Estimated by a model fitted to DFT

P63/mmc Co(10-11) on a P63/mmc K3Bi(0001) substrate
functional: surrogate r2SCAN+rVV10
remark: this method failed a lab check: work of separation
work of separation W_sep: 0.95 J m-2

Pm-3m Ti3AlC(100) on a Pm-3m HoRh(111) substrate
functional: surrogate r2SCAN+rVV10
work of separation W_sep: 3.47 J m-2

Cmc21 BaMgF4(010) on a Fm-3m SrS(100) substrate
functional: surrogate r2SCAN+rVV10
work of separation W_sep: 0.78 J m-2

P63/mmc Nb4AlC3(0001) on a Pa-3 SrN2O6(111) substrate
functional: surrogate r2SCAN+rVV10
remark: this method failed a lab check: work of separation
work of separation W_sep: 4.27 J m-2

P63/mmc Mg(0001) on a Pm-3m Pd3Sn(111) substrate
functional: surrogate r2SCAN+rVV10
work of separation W_sep: 2.4 J m-2

Pnnm InS(010) on R-3m Sr2NI(10-14)
functional: surrogate r2SCAN+rVV10
work of separation W_sep: 0.94 J m-2

P-6m2 MoP(10-10) on a Pm-3m HoHg(111) substrate
functional: surrogate r2SCAN+rVV10
work of separation W_sep: 2.74 J m-2

P4/mbm YB4(100) on a P6222 NbSi2(0001) substrate
functional: surrogate r2SCAN+rVV10
work of separation W_sep: 2.63 J m-2

P6/mmm ZrB2(0001) on a P6/mmm NbAu2(11-20) substrate
functional: surrogate r2SCAN+rVV10
work of separation W_sep: 4.56 J m-2

Fm-3m NdSe(100) on a P-31m Ta2N(11-2-1) substrate
functional: surrogate r2SCAN+rVV10
work of separation W_sep: 1.93 J m-2

Pm-3m CoAl(110) on an Ibam SiSe2(110) substrate
functional: surrogate r2SCAN+rVV10
remark: this method failed a lab check: work of separation
work of separation W_sep: 0.46 J m-2

Fm-3m ThGe(100) on a Fm-3m HfO2(110) substrate
functional: surrogate r2SCAN+rVV10
remark: this method failed a lab check: work of separation
work of separation W_sep: 1.35 J m-2

P63/mmc Pt2B(0001) on a P63/mmc Ru(0001) substrate
functional: surrogate r2SCAN+rVV10
work of separation W_sep: 4.42 J m-2

Imm2 Cu2GeTe3(101) on a R-3m RbDyO2(0001) substrate
functional: surrogate r2SCAN+rVV10
remark: this method failed a lab check: work of separation
work of separation W_sep: 0.37 J m-2

Pa-3 PtP2(100) on a Fm-3m CoO(100) substrate
functional: surrogate r2SCAN+rVV10
work of separation W_sep: 1.02 J m-2

P63/mmc Re(0001) on a Pnma Co2Si(101) substrate
functional: surrogate r2SCAN+rVV10
work of separation W_sep: 5.3 J m-2

P3121 Te(10-10) on a R-3m RbErO2(0001) substrate
functional: surrogate r2SCAN+rVV10
work of separation W_sep: 0.39 J m-2

Pn-3m SiC2N4(100) on a Cmce P(010) substrate
functional: surrogate r2SCAN+rVV10
work of separation W_sep: 0.25 J m-2

Fm-3m La(100) on R-3c ZnCO3(10-14)
functional: surrogate r2SCAN+rVV10
remark: this method failed a lab check: work of separation
work of separation W_sep: 1.33 J m-2

P63/mmc Ru(10-11) on a P-3m1 CaMg2Bi2(0001) substrate
functional: surrogate r2SCAN+rVV10
remark: this method failed a lab check: work of separation
work of separation W_sep: 2.13 J m-2

F-43m CdSe(110) on a Pnma YF3(010) substrate
functional: surrogate r2SCAN+rVV10
work of separation W_sep: 0.42 J m-2

P4/mbm YB4(100) on P63/mmc LaSeF(0001)
functional: surrogate r2SCAN+rVV10
remark: this method failed a lab check: work of separation
work of separation W_sep: 2.02 J m-2

Fm-3m Ag(100) on P-6m2 WN(0001)
functional: surrogate r2SCAN+rVV10
work of separation W_sep: 3.27 J m-2

litharge-type PbO(001)–In(101) interface
functional: surrogate r2SCAN+rVV10
remark: this method failed a lab check: a work of adhesion's change between two substrates
work of separation W_sep: 0.39 J m-2

rhombohedral perovskite-type LaAlO3(10−14)–V(110) interface
functional: surrogate r2SCAN+rVV10
remark: this method failed a lab check: a work of adhesion's change between two substrates
work of separation W_sep: 2.37 J m-2

P42/mnm RuO2(110) on an I4/m Nb5Se4(110) substrate
functional: surrogate r2SCAN+rVV10
work of separation W_sep: 1.72 J m-2

Fd-3m LuRh2(110) on a Pm-3m YPd3(111) substrate
functional: surrogate r2SCAN+rVV10
work of separation W_sep: 3.17 J m-2

P63/mmc ScTe(10-10) on a P63/mcm Sc5Ge3(0001) substrate
functional: surrogate r2SCAN+rVV10
work of separation W_sep: 1.13 J m-2

Fm-3m Rh(111) on an I4/mmm Ba2ZnN2(001) substrate
functional: surrogate r2SCAN+rVV10
remark: this method failed a lab check: work of separation
work of separation W_sep: 1.39 J m-2

Fm-3m Au(110) on a Fd-3m SrPd2(111) substrate
functional: surrogate r2SCAN+rVV10
work of separation W_sep: 2.38 J m-2

C2/c Y2GeO5(10-1) on a R-3m BaGeF6(11-20) substrate
functional: surrogate r2SCAN+rVV10
work of separation W_sep: 0.77 J m-2

O-terminated delafossite-type PtCoO2(0001)–Hf(0001) interface
functional: surrogate r2SCAN+rVV10
remark: this method has passed no lab check, and failed one on pairs that react
work of separation W_sep: 5.91 J m-2